{"formula": "monoclinic SnPO3F", "sg": "P2_1/c", "case": "N at the O position (N_O)", "xc": "ML-r²SCAN+rVV10 with HSE06 band edges", "remark": "further charges may be stable", "transition level ε(+1/0) measured from the VBM [eV]": 0.7}
{"formula": "monoclinic Mn4PdAuC8", "sg": "P2_1/m", "xc": "ML-GGA-PBEsol", "B_0 [GPa]": 204}
{"formula": "monoclinic La3Rh4Si2", "sg": "C2/m", "xc": "ML-r²SCAN", "estimated energy gap [eV]": 0.0}
{"formula": "orthorhombic Y2Zn2O5", "sg": "Pbcn", "xc": "ML-r²SCAN", "r2SCAN electronic dielectric constant": 4.0}
{"formula": "monoclinic Ca2IBr3", "sg": "C2/m", "xc": "ML-r²SCAN+rVV10", "hole eff. mass [mₑ]": 1.6}
{"formula": "Ho2O3", "sg": "P-3m1", "case": "(01-12) surface, from the bulk band edges", "xc": "ML-HSE", "remark": "4f levels left out", "IP [eV]": 6.0}
{"formula": "Cu4SnPb3Se4O24", "sg": "C2/c", "xc": "ML-r²SCAN", "m_e* [mₑ]": 8}
{"formula": "monoclinic CuCoMnSb3", "sg": "P2_1/m", "xc": "ML-r²SCAN+rVV10", "B_0 [GPa]": 70}
{"formula": "tetragonal La13Mn3Cu7Ni4", "sg": "I4mm", "xc": "ML-r²SCAN", "estimated energy gap [eV]": 0.0}
{"formula": "hexagonal Sc3MnGa3Si2", "sg": "P-62m", "case": "gallium–silicon anti-site defect pair, charge: 0", "xc": "ML-r²SCAN", "energy cost of swapping two nearby atoms [eV]": 0.4}
{"formula": "tetragonal Li2YAsO", "sg": "P4/mmm", "xc": "ML-r²SCAN", "optical dielectric constant": 10}
{"formula": "film of cubic LaRu2(100) on rhombohedral B(01-12)", "xc": "ML-r²SCAN+rVV10", "remark": "this method failed a lab check", "work of separation per unit area [J m⁻²]": 4.0}
{"formula": "trigonal YSc2N3", "sg": "P-3m1", "case": "H in an interstitial position (H_i)", "xc": "ML-DD-RSH-CAM", "remark": "further charges may be stable", "transition level ε(+1/0) measured from the VBM [eV]": 0.9}
{"formula": "K2Hg3Sn2S8", "sg": "C2", "xc": "ML-HSE", "optical dielectric constant": 5.0}
{"formula": "hexagonal MgNb4S8", "sg": "P6_3/mmc", "xc": "ML-r²SCAN", "B_0 [GPa]": 67}
{"formula": "HP-ErAgSn", "case": "(20-21) slab", "xc": "ML-RPBE", "ΔE_H (RPBE) [eV]": -0.6}